Approximate values from a learned model for real and hypothetical materials (not simulated directly).

When KLiTeCl₆ (P312) is calculated with ML-hybrid DFT (HSE06), the estimated VBM–CBM gap is 3.88 eV. When Mg(AlF4)2 (C2/m) is calculated with ML-hybrid DFT (HSE06), the estimated VBM–CBM gap is 9.62 eV. We ran ML-hybrid DFT (HSE06) on ZrTi₄MnSe₁₀ (Amm2) and found that its estimated VBM–CBM gap is 0.00 eV. When Sc₅Bi₃As₂Se₁₅ (P1) is calculated with ML-hybrid DFT (HSE06), the estimated VBM–CBM gap is 1.55 eV. We ran ML-hybrid DFT (HSE06) on Pb₂Y₂O₇ (Cc) and found that its estimated VBM–CBM gap is 2.21 eV. When LiHf3CoIrO10 (C2/m) is calculated with ML-hybrid DFT (HSE06), the estimated VBM–CBM gap is 1.50 eV. We ran ML-hybrid DFT (HSE06) on Ge2SiS3 (P3m1) and found that its estimated VBM–CBM gap is 0.21 eV. When Mg₂Pt₃O₈ (P4₃32) is calculated with ML-hybrid DFT (HSE06), the estimated VBM–CBM gap is 3.27 eV. We ran ML-hybrid DFT (HSE06) on CdAg₂SBrCl (Cmc2₁) and found that its estimated VBM–CBM gap is 2.21 eV. We ran ML-hybrid DFT (HSE06) on TiSn₂GeO₆ (R3m) and found that its estimated VBM–CBM gap is 2.49 eV. We ran ML-HSE06 with spin-orbit coupling on BaSn₂Zr₂S₇ (Cmc2₁) and found that its estimated VBM–CBM gap is 1.18 eV. When TiC5H5Cl3 (P21/m) is calculated with ML-hybrid DFT (HSE06), the estimated VBM–CBM gap is 3.51 eV. We ran ML-hybrid DFT (HSE06) on KBi(CO₃)₂ (C2/c) and found that its estimated VBM–CBM gap is 5.53 eV. We ran ML-hybrid DFT (HSE06) on K₃Ba₁₅Cr₆SbO₃₁ (P2₁/c) and found that its estimated VBM–CBM gap is 2.68 eV. We ran ML-hybrid DFT (HSE06) on Zn₂Nb₂Cr₃ (P-3m1) and found that its estimated VBM–CBM gap is 0.00 eV. When CeTi₁₁O₂₄ (Cm) is calculated with ML-hybrid DFT (HSE06), the estimated VBM–CBM gap is 3.48 eV. We ran ML-hybrid DFT (HSE06) on PuAs₄O₁₂ (Pbcn) and found that its estimated VBM–CBM gap is 3.34 eV. We ran ML-hybrid DFT (HSE06) on Ca₃P₆O₆N₈ (P-3) and found that its estimated VBM–CBM gap is 6.00 eV. We ran ML-hybrid DFT (HSE06) on LiMg₆GaO₈ (Fm-3m) and found that its estimated VBM–CBM gap is 6.35 eV. We ran ML-hybrid DFT (HSE06) on CaRh₂P₂ (P2₁/c) and found that its estimated VBM–CBM gap is 0.00 eV. When (NH₄)₃RbLiAl₇SnF₃₀ (P1) is calculated with ML-hybrid DFT (HSE06), the estimated VBM–CBM gap is 7.30 eV. We ran ML-hybrid DFT (HSE06) on CaY₂Ge₄O₁₂ (Cmme) and found that its estimated VBM–CBM gap is 5.26 eV. When Tb₉CuMo₂Se₁₂O₆ (P-1) is calculated with ML-hybrid DFT (HSE06) (remark: 4f levels left out), the estimated VBM–CBM gap is 0.96 eV. We ran ML-hybrid DFT (HSE06) on C18H20B2F6MnN12Sb (P-1) and found that its estimated VBM–CBM gap is 3.13 eV.